Estimates, from a fitted model

# ML-estimated atomic volume [Å³/atom]; ML-estimated bulk modulus [gigapascals]
HoPbCu intermetallic: 22.1 75
Cs4S6Te3Pb2O7: 26.0 20.2
sodium lithium indium arsenide (NaLi2InAs2): 20.7 36.2
Ba3GdRu1.88Fe0.12O9: 14.58 127
CeAl4BrO8: 13.35 109
CuMgSnLa intermetallic: 23.3 59
Cs6SI4 (P4/mnc, No. 128): 48.1 12.3
BaH5SeClO5 (Pnma, No. 62): 13.14 26.3
Cu2Sn(PSe3)2: 23.4 32.8
BeGeAg2S4 (I-4, No. 82): 19.55 71
Ba2VP3H12O18: 10.92 36.7
RbTbGeS4: 26.2 26.8
La2V3H3O9: 10.79 111
PrY2BrO4 (P4/mmm, No. 123): 17.16 81
Ca2GeS4: 24.7 44.4
magnesium iridium sulfide (MgIr2S4): 18.36 114